# Output of a DFT surrogate for materials that may not exist

- HfSn7Se16 (Immm): ML-DFT-r2SCAN effective mass of a hole (m*_h) 0.69 m0
- NiAs4H8C11N3O11 (Cmcm): ML-r²SCAN+rVV10 effective mass of a hole (m*_h) 6.0 m0
- Mg2SrZn2Te5 (I-4m2): ML-r²SCAN+rVV10 effective mass of a hole (m*_h) 0.73 m0
- RbAgCeSe2S (P21/m): ML-r²SCAN+rVV10 effective mass of a hole (m*_h) 1.80 m0
- Na2CaSi (F-43m): ML-DFT-r2SCAN effective mass of a hole (m*_h) 1.13 m0
- Sr2MoO3(SeO3) (Pbcm): ML-DFT-r2SCAN effective mass of a hole (m*_h) 3.6 m0
- bismuth niobate (Pm): ML-DFT-r2SCAN effective mass of a hole (m*_h) 1.90 m0
- K2TiGe6O15 (Cc): ML-DFT-r2SCAN effective mass of a hole (m*_h) 8.1 m0